Formula, Symmetry, System, Theory, Remark, Charge-state transition level (+/0) referenced to the VBM [eV]
AsKMgO4, "Pc, monoclinic", O vacancy, ML-DD-RSH-CAM, further charges may be stable, 3.87
ordered Mg0.5Zn0.5O, "P-4m2, tetragonal", antisite Zn on the Mg sublattice, ML-DFT-HSE06, further charges may be stable, 0.39
AgInO3, "P-31m, trigonal", O vacancy, ML-DD-RSH-CAM, further charges may be stable, 1.45
CaS, "F-43m, cubic", S vacancy, ML-r2SCAN with HSE06 band edges, further charges may be stable, 2.76